## Zr2MgMn [P4mm]
ML-r²SCAN results
longitudinal wave velocity: 4.85 km/s

## Rh2Ru2CuV3Al2 [I4/m]
ML-r²SCAN results
DOS at the Fermi level: 0.376 per eV per atom

## BiSn2 [Fd-3m]
ML-r²SCAN results
quasi-static Q_LSPR (−ε1/ε2) at 633 nm: 1.55

## SnKO2 [P2_1/c], at 300 K
ML-r²SCAN results
κ_lat (grain size 100 nm): 1.44 W/mK